Estimates, from a fitted model

Columns: ML-estimated thermal conductivity [W/(m K)]; ML-estimated formation enthalpy [eV/atom]; ML-estimated volume per atom [Å^3]; ML-estimated bulk modulus B [GPa]; ML-estimated characteristic Debye temperature [K]
K3InAs2, 1.27, -0.56, 33.2, 20.7, 193
AgSn5 (P-3m1), 30.0, -0.01, 25.7, 52, 161
PdSeO, 8.4, -0.46, 16.62, 56, 232
SrGe0.8C0.2O3, 1.90, -2.64, 14.08, 88, 416
KCaSb, 2.26, -0.92, 36.6, 24.8, 222
Ho4Al5, 11.0, -0.51, 22.4, 76, 315
CsSb2Br7 (P-1), 0.369, -0.95, 35.6, 11.6, 115
Ge15Mn4, 10.4, -0.03, 16.76, 88, 375